Machine-learning estimates, not calculations

| Compound | System | Method | Kinetic barrier to long-range diffusion [eV] |
|---|---|---|---|
| rhombohedral LaAlO3 | Ni interstitial in charge state 0 | ML-predicted HSE06 | 1.2 |